Estimates for ideal, clean interfaces

Q: What does ML-r²SCAN+rVV10 give for tetragonal Fe2B(001) grown on tetragonal PdHg(101)?
A: The ideal work of separation (W_sep) is 2.84 J/m^2.

Task: estimate the ML-r²SCAN+rVV10 result for cubic GaSb(111)A grown on rhombohedral RbLaS2(0001).
Answer: ideal work of separation (W_sep) 0.21 J/m^2

Q: What does ML-r²SCAN+rVV10 give for R32 Ni3S2(10-11) on Cmcm VB(010)?
A: The ideal work of separation (W_sep) is 3.47 J/m^2.

Q: What does ML-r²SCAN+rVV10 give for Pnnm InS(100) on I-42d ZnSnP2(110)?
A: The ideal work of separation (W_sep) is 0.81 J/m^2.

Q: What does ML-r²SCAN+rVV10 give for hexagonal Zr5Si3(10-10) grown on rutile-type RuO2(100)?
A: The ideal work of separation (W_sep) is 5.97 J/m^2.

Q: What does ML-r²SCAN+rVV10 give for P-3m1 TiSe2(0001) on P63mc GaN(0001)A (remark: this method failed a lab check: work of separation)?
A: The ideal work of separation (W_sep) is 1.38 J/m^2.

Task: estimate the ML-r²SCAN+rVV10 result for tetragonal MgSiAs2(100) grown on layered hexagonal MgMoN2(10-10).
Answer: ideal work of separation (W_sep) 1.76 J/m^2

Task: estimate the ML-r²SCAN+rVV10 result for face-centered cubic Ni(110) grown on tetragonal TaTe4(100).
Answer: ideal work of separation (W_sep) 2.08 J/m^2